Estimates for ideal, clean interfaces

surrogate r2SCAN+rVV10 gives the TaGe2 (10-10) (P6_222)/Ca2SiO4 (110) (Pnma) interface (remark: this method failed a lab check: work of separation) a work of separation W_sep of 1.13 J/m^2.
surrogate r2SCAN+rVV10 predicts that the Sc3InN (111) (Pm-3m)/Rb2CaH4 (001) (I4/mmm) interface (remark: this method failed a lab check: work of separation) has a work of separation W_sep of 1.04 J/m^2.
surrogate r2SCAN+rVV10 gives the GdVO4 (110) (I4_1/amd)/YAlO3 (110) (Pnma) interface a work of separation W_sep of 1.63 J/m^2.
surrogate r2SCAN+rVV10 predicts that I41/amd YSi2(001) on Fm-3m ZrC(100) has a work of separation W_sep of 2.28 J/m^2.
surrogate r2SCAN+rVV10 gives P4/mmm TiAl(001) on R-3m RbTbS2(10-14) (remark: this method failed a lab check: work of separation) a work of separation W_sep of 1.8 J/m^2.
surrogate r2SCAN+rVV10 gives Fm-3m Co2FeAl(110) on Pm-3m SrHg(111) a work of separation W_sep of 1.99 J/m^2.
surrogate r2SCAN+rVV10 gives the TaC (100) (Fm-3m)/Nb (100) (Im-3m) interface a work of separation W_sep of 5.14 J/m^2.
surrogate r2SCAN+rVV10 gives the Pt2Si (112) (I4/mmm)/Co2AlSi2 (0001) (P-3m1) interface a work of separation W_sep of 2.84 J/m^2.
surrogate r2SCAN+rVV10 gives the HfZrO4 (001) (P-1) [baddeleyite (001)]/TlAlF4 (001) (P4/mmm) interface a work of separation W_sep of 0.45 J/m^2.
surrogate r2SCAN+rVV10 predicts that P4132 Mo3Al2C(100) on Fm-3m Co(100) has a work of separation W_sep of 4.42 J/m^2.
surrogate r2SCAN+rVV10 gives P63/mmc C(0001) on Fm-3m Mg2Ge(111) (remark: this method failed a lab check: work of separation) a work of separation W_sep of 0.44 J/m^2.
surrogate r2SCAN+rVV10 predicts that Pnma BeAl2O4(101) on Cmc21 Ge2ON2(110) has a work of separation W_sep of 2.39 J/m^2.